Calculated results with some random noise added

[approximate HSE06 hybrid DFT] monoclinic ZrO2 (P2_1/c), Cl(O)–V(Zr) complex (remark: Cl_O–v_Zr(+1) can rearrange into a lower defect; the host may rearrange around Cl_O–v_Zr(+1); Cl_O–v_Zr can rearrange into a lower defect): (+1/−1) level relative to the valence band maximum = 1.31 eV
[approximate HSE06 hybrid DFT] beta-Ga2O3, N(O)–Zn(Ga) complex (remark: N_O–Zn_Ga(+1) is lower with its parts further apart; N_O–Zn_Ga(+1) has rearranged away from the named sites; the host may rearrange around N_O–Zn_Ga(+1)): (+1/0) level relative to the valence band maximum = 1.08 eV
[approximate HSE06 hybrid DFT] c-In2O3, C(O)–H(i) complex (remark: C_O–H_i(+7) may not be converged; the host may rearrange around C_O–H_i(+5); C_O–H_i(+5) may not be converged): (+7/+5) level relative to the valence band maximum = 1.49 eV
[approximate HSE06 hybrid DFT] zircon (ZrSiO4), Al(Si)–N(O) complex (remark: Al_Si–N_O(+4) has rearranged away from the named sites): (+4/+3) level relative to the valence band maximum = 1.53 eV
[approximate HSE06 hybrid DFT] HfO2 (Pca2_1), Sc(Hf)–Ti(Hf) complex (remark: some electrons of Sc_Hf–Ti_Hf(-6) may be the host's own; Sc_Hf–Ti_Hf(-6) may not be converged): (−3/−6) level relative to the valence band maximum = 5.89 eV
[approximate HSE06 hybrid DFT] AlN, Ge(Al)–Si(Al) complex: (+2/0) level relative to the valence band maximum = 4.08 eV
[approximate HSE06 hybrid DFT] cubic diamond (C), B(C)–O(C) complex: (+1/0) level relative to the valence band maximum = 1.06 eV
[approximate HSE06 hybrid DFT] hexagonal La2O3, point defect C(La) (remark: C_La can rearrange into a lower defect; the host may rearrange around C_La(+3)): (+4/+3) level relative to the valence band maximum = 0.99 eV
[approximate HSE06 hybrid DFT] hexagonal BN, Si(B)–V(B) complex (remark: Si_B–v_B(-3) may not be converged; Si_B–v_B(-4) may not be converged; at or just beyond a band edge in HSE06): (−3/−4) level relative to the valence band maximum = 6.23 eV
[approximate HSE06 hybrid DFT] hafnon (HfSiO4), La(Hf)–Si(Hf) complex: (0/−1) level relative to the valence band maximum = 0.87 eV
[approximate HSE06 hybrid DFT] GaAs, V(Ga)–H(i) complex (remark: v_Ga–H_i can rearrange into a lower defect): (0/−1) level relative to the valence band maximum = -0.38 eV
[approximate HSE06 hybrid DFT] ordered Hf0.5Zr0.5O2 (Pc), V(Hf)–V(O) complex, an ordered alloy (remark: v_Hf–v_O(-4) may not be converged): (−3/−4) level relative to the valence band maximum = 5.24 eV
[approximate HSE06 hybrid DFT] alpha-quartz SiO2 (P3_221), As(Si)–F(O) complex: (0/−2) level relative to the valence band maximum = 6.94 eV
[approximate HSE06 hybrid DFT] alpha-Al2O3, C(Al)–Ti(Al) complex (remark: C_Al–Ti_Al(0) has rearranged away from the named sites): (+2/0) level relative to the valence band maximum = 3.81 eV
[approximate HSE06 hybrid DFT] 2H-MoS2, Se(S)–H(i) complex: (+1/0) level relative to the valence band maximum = 1.3 eV
[approximate HSE06 hybrid DFT] beta-Si3N4 (P6_3/m), P(Si)–O(i) complex: (0/−1) level relative to the valence band maximum = 2.17 eV
[approximate HSE06 hybrid DFT] 4H-SiC, P(C)–O(i) complex (remark: P_C–O_i(+1) is lower with its parts further apart): (+1/−1) level relative to the valence band maximum = 2.41 eV
[approximate HSE06 hybrid DFT] ZnGaInO4 (P2/m), Mg(Zn)–F(i) complex, an ordered alloy (remark: Mg_Zn–F_i(+1) can rearrange into a lower defect; Mg_Zn–F_i can rearrange into a lower defect; the host may rearrange around Mg_Zn–F_i(+1)): (+2/+1) level relative to the valence band maximum = -0.16 eV
[approximate HSE06 hybrid DFT] GaN, C(N)–Mn(Ga) complex: (+1/0) level relative to the valence band maximum = 0.89 eV
[approximate HSE06 hybrid DFT] diamond cubic Si (Fd-3m), Sn on Si's site next to interstitial Si: (+2/0) level relative to the valence band maximum = 0.59 eV
[approximate HSE06 hybrid DFT] alpha-quartz GeO2, Hf(Ge)–N(O) complex: (+1/0) level relative to the valence band maximum = 2.31 eV
[approximate HSE06 hybrid DFT] wurtzite BeO (P63mc), F on O's site next to F on O's site: (0/−2) level relative to the valence band maximum = 7.32 eV
[approximate HSE06 hybrid DFT] α-CaF2, La(Ca)–Na(Ca) complex: (+1/0) level relative to the valence band maximum = 0.77 eV